Values estimated by a neural network for materials that may not exist

(11-1) AuInSe2 surface (P-1), from the bulk band edges | ML-r2SCAN+rVV10 | ionization potential: 5.73 eV